Ti2GaC(10-10) (P6_3/mmc) on top of calcium carbonate (10-11) (R-3c); ML-r2SCAN+rVV10 (remark: this method failed a lab check); W_sep 0.8 J/m^2
scandium nitride (100) (Fm-3m) on top of magnesium heptaboride (010) (Imma); ML-r2SCAN+rVV10 (remark: this method failed a lab check); W_sep 1.6 J/m^2
R-3m Ba3Nb2O8(0001) on Fm-3m Co(111); ML-r2SCAN+rVV10 (remark: this method failed a lab check); W_sep 0.8 J/m^2
niobium diselenide (0001) (P6_3/mmc) on top of CZTS(100) (I-4); ML-r2SCAN+rVV10 (remark: this method failed a lab check); W_sep 0.3 J/m^2